CaZrN2 [R-3m, #166] was studied in ML-DFT (r2SCAN), where its reflectance below the gap equals 0.238. BAsO4 [I-4, #82] was studied in ML-DFT (r2SCAN), where its hole mass (in the ab plane) equals 4.0 m_e.